Estimates from a network trained on simulations for real and hypothetical materials (not simulated directly):

monoclinic Ga2Bi3S8 (Cc, no. 9) by ML-DFT (r2SCAN) => clamped-ion polarisability 56.8 Å³ per formula unit
tetragonal Sr3Sc2O6 (I4/mmm, no. 139), (103) facet by ML-DFT (r2SCAN) => energy of occupied surface states above the valence band maximum 0.247 eV